Calculated results with some random noise added

Task: estimate the approximate HSE06 result for the Al_Hf substitutional defect adjacent to an extra H atom between lattice sites in monoclinic HfO2 [P21/c].
Answer: binding energy (Fermi level at the conduction band's bottom) -0.16 eV

Task: estimate the approximate HSE06 result for antimony replacing a silicon atom paired with an antimony atom occupying a silicon site in diamond cubic Si.
Answer: binding energy of the complex formed via Sb_Si(+1) + Sb_Si(+1) + e⁻ → Sb_Si–Sb_Si(+1) -0.81 eV

Q: What does approximate HSE06 give for O on C's site next to P on Si's site in 4H-SiC [P63mc]?
A: The binding energy for all-neutral constituents is 1.25 eV.